Machine-learning estimates, not calculations

Q: What does ML-r2SCAN+rVV10 give for a ZrSi2 (021)/Pd (111) stack?
A: The work of separation is 4.25 J/m².